Predictions of a model fitted to DFT for real and hypothetical materials (not first-principles results):

With ML-r2SCAN+rVV10 shifted to the HSE06 gap, we obtain for Rb2Si4O9 in R-3m a long-wavelength index of refraction of 1.6.
Calculations on C15H14FAsO2 in C2 with ML-r2SCAN+rVV10 shifted to the HSE06 gap yield a long-wavelength index of refraction of 1.7.
With ML-r2SCAN shifted to the HSE06 gap, we obtain for MgO12Ru2Sr6 in C2/m a long-wavelength index of refraction of 2.2.
Calculations on Al2GeS4Se4Zn3 in P-1 with ML-r2SCAN+rVV10 shifted to the HSE06 gap yield a long-wavelength index of refraction of 2.4.
With ML-r2SCAN shifted to the HSE06 gap, we obtain for Mg5N4Zn in Pmmn a long-wavelength index of refraction of 2.2.
With ML-r2SCAN+rVV10 shifted to the HSE06 gap, we obtain for Cl6PbPt in R-3m a long-wavelength index of refraction of 2.2.
With ML-r2SCAN shifted to the HSE06 gap, we obtain for N8Na4U3Zr in R-3m a long-wavelength index of refraction of 2.4.
Calculations on Cl16Fe4PbSr in Pmm2 with ML-r2SCAN+U+rVV10 shifted to the HSE06 gap yield a long-wavelength index of refraction of 1.8.
With ML-r2SCAN shifted to the HSE06 gap, we obtain for BaCuNbS4 in I-4 a long-wavelength index of refraction of 2.5.
With ML-r2SCAN shifted to the HSE06 gap, we obtain for AlF6InZn in Imma a long-wavelength index of refraction of 1.6.
With ML-r2SCAN shifted to the HSE06 gap, we obtain for F6InK2 in I4/mmm a long-wavelength index of refraction of 1.50.
With ML-r2SCAN+rVV10 shifted to the HSE06 gap, we obtain for C13H11BrN2O3Se in P21 a long-wavelength index of refraction of 1.8.
Calculations on Ga2P in P2_1 with ML-r2SCAN+rVV10 shifted to the HSE06 gap yield a long-wavelength index of refraction of 3.7.
With ML-r2SCAN+U shifted to the HSE06 gap, we obtain for Fr2Ni3F8 in C2/m a long-wavelength index of refraction of 1.51.
Calculations on Au3Cs2F12Rb in R-3m with ML-r2SCAN+U shifted to the HSE06 gap yield a long-wavelength index of refraction of 1.58.
Calculations on BiO2PSe2 in P-1 with ML-r2SCAN+rVV10 shifted to the HSE06 gap yield a long-wavelength index of refraction of 2.6.
Calculations on MgZnO2 in R3m with ML-r2SCAN shifted to the HSE06 gap yield a long-wavelength index of refraction of 1.8.
With ML-r2SCAN+U+rVV10 shifted to the HSE06 gap, we obtain for Cl5MgMnRb in P222_1 a long-wavelength index of refraction of 1.6.
Calculations on NbO4Y in P2_1 with ML-r2SCAN shifted to the HSE06 gap yield a long-wavelength index of refraction of 2.1.
With ML-r2SCAN shifted to the HSE06 gap, we obtain for Rb7Sb3Se6Sn2Te7 in P-1 a long-wavelength index of refraction of 2.6.
With ML-r2SCAN+rVV10 shifted to the HSE06 gap, we obtain for Mg3Ga4Br6N2 in C2/m a long-wavelength index of refraction of 2.3.
Calculations on CaCl8Pb2Sr in P2/m with ML-r2SCAN+rVV10 shifted to the HSE06 gap yield a long-wavelength index of refraction of 1.9.
With ML-r2SCAN+U+rVV10 shifted to the HSE06 gap, we obtain for TlGeVBr6 in P312 a long-wavelength index of refraction of 2.3.
With ML-r2SCAN shifted to the HSE06 gap, we obtain for Ba2NpRb2S5 in C2/m a long-wavelength index of refraction of 2.1.
Calculations on Li7N4V in P-43m with ML-r2SCAN shifted to the HSE06 gap yield a long-wavelength index of refraction of 2.2.
Calculations on Sr3Sc2GeO8 in P-3m1 with ML-r2SCAN shifted to the HSE06 gap yield a long-wavelength index of refraction of 1.9.
Calculations on CuH18N2O8Te10 in P2_1/c with ML-r2SCAN+rVV10 shifted to the HSE06 gap yield a long-wavelength index of refraction of 2.1.
With ML-r2SCAN+U shifted to the HSE06 gap, we obtain for BF6Na2 in I4/mmm a long-wavelength index of refraction of 1.48.
With ML-r2SCAN+rVV10 shifted to the HSE06 gap, we obtain for Cl24Cs8La4Na3Rb in P-1 a long-wavelength index of refraction of 1.6.
Calculations on Br4Li2Pd in C2/m with ML-r2SCAN+rVV10 shifted to the HSE06 gap yield a long-wavelength index of refraction of 2.1.
With ML-r2SCAN+U shifted to the HSE06 gap, we obtain for Co4F27Sr2V3 in C2 a long-wavelength index of refraction of 1.6.
Calculations on BrHoIn2O4 in P4/mmm with ML-r2SCAN shifted to the HSE06 gap yield a long-wavelength index of refraction of 2.0.